# ML estimates for possibly hypothetical materials (not first-principles results)

ML-DFT (r2SCAN) run on As4 P2 S18 Sr3 in C2/c, #15 finished: optical permittivity ε_opt = 5.1
ML-r2SCAN+U and HSE06 run on NaCoF4 in P21/c finished: optical permittivity ε_opt = 2.3
ML-r2SCAN and HSE06 run on Co1 Li3 N2 in Ibam, #72 finished: optical permittivity ε_opt = 5.9
ML-r2SCAN+U and HSE06 run on Al1 B2 Bi1 O6 in R-3, #148 finished: optical permittivity ε_opt = 3.8